However they are worded, all statements below give machine-learned estimates of the named method's results, not calculations or measurements. Some random noise has been added.

Using ML-predicted HSE06, we find that the pairing energy (isolated neutral defects minus neutral pair, positive if bound) for monolayer MoSe2 with one Ta atom in place of a host Mo atom sitting right next to an added F atom on top of the layer is 0.9 eV.
ML-predicted HSE06 | Br substituting for As next to S on the As sublattice in AlAs (F-43m) (remark: all defects neutral) | pair binding energy | 0.0 eV
ML-predicted HSE06 puts the neutral binding energy (referenced to the two isolated neutral defects, positive if pairing is favoured) for S occupying one Se site as a nearest neighbour of one H atom in place of a host Se atom in monolayer WSe2 at 0.6 eV.
The defect-pair binding energy obtained with ML-predicted HSE06 for the nearest-neighbour configuration of the V_Te defect and a single Be atom replacing Te in monolayer MoTe2 (remark: all defects neutral) is 0.5 eV.
Density functional theory with ML-predicted HSE06 puts the defect-pair binding energy (all species neutral, positive for attraction) for a defect pair in BN (F-43m) with the Ba-on-B substitution next to W substituting for B at about 0.8 eV.
We report the ML-predicted HSE06 neutral-pair binding energy (positive when the pair is more stable than its separate neutral parts) for the Ga vacancy paired with one P atom in place of a host Ga atom at nearest-neighbour distance in wurtzite GaN as 4.4 eV.
The ML-predicted HSE06 result for the association energy (energy released on pairing, with all species neutral) of a complex of Zr at a site normally held by W and substitutional Bi on the Se site at nearest-neighbour separation in monolayer WSe2 is about 0.5 eV.
With exchange and correlation described by ML-predicted HSE06, the binding energy (drop in energy from two distant neutral defects to one neutral pair) for P substituting for O directly beside a single O interstitial in zircon, ZrSiO4 is about 2.9 eV.
